Surrogate-model predictions

## hexagonal Nb3S4(10-10) on a cubic Al(111) substrate
surrogate r²SCAN+rVV10 results
work of separation: 1.6 J/m²

## trigonal SrSb2O6(11-20) on an orthorhombic Sr2Ge(100) substrate
surrogate r²SCAN+rVV10 results
work of separation: 2.3 J/m²

## hexagonal ZrB2(10-11) on a trigonal Ti2O(01-11) substrate
surrogate r²SCAN+rVV10 results
work of separation: 3.3 J/m²

## Pm-3m HfRu(111) on R-3m PdCoO2(0001)
surrogate r²SCAN+rVV10 results
work of separation: 4.9 J/m²

## cubic LiTl(111) on a cubic RbH(100) substrate
surrogate r²SCAN+rVV10 results
remark: this method failed a lab check: work of separation
work of separation: 0.6 J/m²

## tetragonal TiAl3(101) on a hexagonal SrAg5(11-21) substrate
surrogate r²SCAN+rVV10 results
work of separation: 2.2 J/m²

## rhombohedral CuAlO2(01-12) on a tetragonal MgGeP2(101) substrate
surrogate r²SCAN+rVV10 results
work of separation: 1.1 J/m²

## hexagonal NiAs(10-10) on an orthorhombic Bi2TeO5(100) substrate
surrogate r²SCAN+rVV10 results
remark: this method failed a lab check: work of separation
work of separation: 0.3 J/m²

## rhombohedral PtCoO2(11-20) on a tetragonal ZrH2(101) substrate
surrogate r²SCAN+rVV10 results
work of separation: 3.2 J/m²

## trigonal NiTe2(0001) on a cubic LaPb3(110) substrate
surrogate r²SCAN+rVV10 results
work of separation: 1.1 J/m²

## P4/mmm Sr2Nb5O9(001) on P4/mmm TiAl(101)
surrogate r²SCAN+rVV10 results
work of separation: 1.8 J/m²

## hexagonal C(0001) on a rhombohedral Fe2O3(01-12) substrate
surrogate r²SCAN+rVV10 results
remark: this method failed a lab check: work of separation
work of separation: 0.3 J/m²

## cubic LaBi(100) on a TaN(10-10) (P-6m2) substrate
surrogate r²SCAN+rVV10 results
work of separation: 1.2 J/m²

## W(110)/V2O5(001) (shcherbinaite structure)
surrogate r²SCAN+rVV10 results
remark: this method failed a lab check: a work of adhesion's change between two substrates
work of separation: 2.2 J/m²

## Pm-3n Cr3Si(111) on P63/mmc LaSeF(10-12)
surrogate r²SCAN+rVV10 results
remark: this method failed a lab check: work of separation
work of separation: 2 J/m²

## Sr(001)/Ta2C(01−11) (anti-CdI2 structure)
surrogate r²SCAN+rVV10 results
remark: this method has passed no lab check, and failed one on pairs that react
work of separation: 1.6 J/m²

## tetragonal Sn(100) on an orthorhombic FeSe2(101) substrate
surrogate r²SCAN+rVV10 results
remark: this method failed a lab check: work of separation
work of separation: 1 J/m²

## rhombohedral RbDyS2(0001) on an orthorhombic CaSO4(100) substrate
surrogate r²SCAN+rVV10 results
work of separation: 0.3 J/m²

## cubic PtAl(110) on a cubic FeNi3(110) substrate
surrogate r²SCAN+rVV10 results
work of separation: 4 J/m²

## Pm-3m ErMg(111) on Pm-3m TiIr3(100)
surrogate r²SCAN+rVV10 results
work of separation: 4.3 J/m²

## hexagonal YCu5(10-10) on a hexagonal MoP(10-11) substrate
surrogate r²SCAN+rVV10 results
work of separation: 3.3 J/m²

## hexagonal Tc(10-10) on a tetragonal Fe2B(101) substrate
surrogate r²SCAN+rVV10 results
work of separation: 4.4 J/m²

## P-6m2 TaN(10-11) on Fddd RuAl2(001)
surrogate r²SCAN+rVV10 results
remark: this method failed a lab check: work of separation
work of separation: 4 J/m²

## Cmcm CaTi2O4(010) on Pm-3m Ti3AlC(111)
surrogate r²SCAN+rVV10 results
work of separation: 3.8 J/m²

## tetragonal AuBr(001) on a rhombohedral Cs2O(10-14) substrate
surrogate r²SCAN+rVV10 results
work of separation: 0.6 J/m²

## Pm-3m LaB6(111) on I41md NbP(101)
surrogate r²SCAN+rVV10 results
work of separation: 1.8 J/m²

## cubic ThRh3(100) on a cubic HoRh(111) substrate
surrogate r²SCAN+rVV10 results
work of separation: 4.1 J/m²

## cubic ZrB12(110) on a cubic LaZn(110) substrate
surrogate r²SCAN+rVV10 results
work of separation: 3.5 J/m²

## cubic PdGa(100) on a cubic Cu3Au(100) substrate
surrogate r²SCAN+rVV10 results
work of separation: 2.9 J/m²

## cubic RbBr(100) on an orthorhombic Sr2SnS4(010) substrate
surrogate r²SCAN+rVV10 results
work of separation: 0.3 J/m²

## F-43m CdS(110) on P63/mmc MoS2(0001)
surrogate r²SCAN+rVV10 results
work of separation: 0.3 J/m²

## monoclinic Ni3Sn4(100) on a tetragonal Sn(100) substrate
surrogate r²SCAN+rVV10 results
work of separation: 2.1 J/m²